Learned estimates of DFT results for real and hypothetical materials (not simulated directly):

ML-DFT (r2SCAN) run on Ti-Ta compound Ti5Ta3 in Pmm2 finished: A^U = 0.30
ML-hybrid DFT (HSE06) run on lanthanum aluminum nitride (LaAlN2) in P3121 finished: sub-gap reflectivity R = 0.168
ML-DFT (r2SCAN) run on Ru-Pt-Zn compound RuPt6Zn in P4/mmm finished: density of states at the Fermi level with spin-orbit coupling = 0.85 per eV per atom
ML-DFT (r2SCAN) run on Na6W6O19(TeO3)2 in C2 finished: predicted E_g^dir (with SOC) = 3.14 eV
ML-DFT (r2SCAN) run on EuBiGaO4 in P212121 finished: specific heat c_v at 298 K = 0.292 J/g·K
ML-r2SCAN+rVV10 run on Nd4STe3 in C2/m finished: modulus of elasticity = 82 GPa
ML-DFT (r2SCAN) run on SnGeSbP in P4mm finished: imaginary part of the dielectric function at 633 nm = 31.3
ML-r2SCAN+U shifted to the HSE06 gap run on thulium chromium oxide (TmCrO3) in Pnma finished: long-wavelength birefringence = 0.036